CdPtF6 (space group No. 148) | ML-r²SCAN | ion-clamped dielectric constant: 2.81
Li4CdGe2S7 (space group No. 9) | ML-r²SCAN | r2SCAN electronic dielectric constant: 4.40
Cs2KRhH6 (space group No. 225) | ML-r²SCAN | r2SCAN electronic dielectric constant: 3.17
KHAs2O6 (space group No. 14) | ML-r²SCAN | ion-clamped dielectric constant: 2.65